Surrogate-model predictions

cubic YSb(100)/cubic Xe(111) junction | surrogate r2SCAN+rVV10 (remark: this method failed a lab check: work of separation) | work of separation: 0.2 J/m²
cubic LaRh2(100)/hexagonal ScB2(11-20) junction | surrogate r2SCAN+rVV10 | work of separation: 3.9 J/m²
Fd-3m C(111) on Fm-3m Li2S(111) | surrogate r2SCAN+rVV10 | work of separation: 0.9 J/m²
hexagonal Hf3Al3C5(0001)/AlB2-type YSi2(10-10) junction | surrogate r2SCAN+rVV10 | work of separation: 2.3 J/m²
Au(111) on a B-terminated aluminium diboride-structured MgB2(0001) substrate | surrogate r2SCAN+rVV10 (remark: this method has passed no lab check, and failed one on pairs that react) | work of separation: 2.9 J/m²
hexagonal ScTe(10-10)/hexagonal NbB2(10-11) junction | surrogate r2SCAN+rVV10 | work of separation: 1.2 J/m²
kesterite Cu2ZnSnS4(100)/anti-PbCl2-type Cs2S(100) junction | surrogate r2SCAN+rVV10 | work of separation: 0.6 J/m²
monoclinic Pt3Si(11-1)/tetragonal BaTiO3(100) junction | surrogate r2SCAN+rVV10 (remark: this method failed a lab check: work of separation) | work of separation: 1.4 J/m²
tetragonal TaP(101)/orthorhombic ScSi(111) junction | surrogate r2SCAN+rVV10 | work of separation: 2.5 J/m²
cubic CoSi(111)/fcc Au(111) junction | surrogate r2SCAN+rVV10 | work of separation: 2.6 J/m²
hexagonal Pt2Ge(10-10)/fcc Pd(111) junction | surrogate r2SCAN+rVV10 | work of separation: 3.5 J/m²
F-43m InSb(100) on Fm-3m CsH(110) | surrogate r2SCAN+rVV10 | work of separation: 0.7 J/m²